Predictions of a model fitted to DFT for possibly hypothetical materials

When the Au(001)–Sc2O3(110) interface is calculated with ML-r²SCAN+rVV10 with HSE06 band edges, the Φ_Bn is 3.1 eV. When the Pd(001)–YOF(0001) interface is calculated with ML-r²SCAN+rVV10 with HSE06 band edges, the Φ_Bn is 3.7 eV. We ran ML-r²SCAN+rVV10 with HSE06 band edges on the Cd(0001)–Si2N2O(110) interface and found that its Φ_Bn is 4.1 eV. We ran ML-r²SCAN+rVV10 with HSE06 band edges on Co(0001) on AlPO4(10−12) (berlinite structure) and found that its Φ_Bn is 2.9 eV. When Pd(001) on NaCl(110) (rock salt structure) is calculated with ML-r²SCAN+rVV10 with HSE06 band edges, the Φ_Bn is 2.9 eV. When the Bi(0001)–α-cristobalite-type SiO2(101) interface is calculated with ML-r²SCAN+rVV10 with HSE06 band edges, the Φ_Bn is 3.5 eV. We ran ML-r²SCAN+rVV10 with HSE06 band edges on the Cu(111)–BaWO4(101) interface and found that its Φ_Bn is 3.0 eV. When the RuAl(110)–PbF2(111) interface is calculated with ML-r²SCAN+rVV10 with HSE06 band edges, the Φ_Bn is 2.3 eV. We ran ML-r²SCAN+rVV10 with HSE06 band edges on the Ni(111)–NaCl(001) interface and found that its Φ_Bn is 2.7 eV. We ran ML-r²SCAN+rVV10 with HSE06 band edges on Ag(111) on Sr2TiO4(001) (K2NiF4 structure) and found that its Φ_Bn is 1.4 eV. We ran ML-r²SCAN+rVV10 with HSE06 band edges on the Mo(110)–KTaO3(110) interface and found that its Φ_Bn is -0.3 eV. We ran ML-r²SCAN+rVV10 with HSE06 band edges on Ta(110) on HfSiO4(100) (zircon structure) and found that its Φ_Bn is 2.4 eV.